Estimated by a model fitted to DFT

{"compound": "monoclinic HfO2", "system": "Be_Hf-H_i complex", "method": "ML-HSE06", "binding energy of the pair in charge state -3 [eV]": 0.02}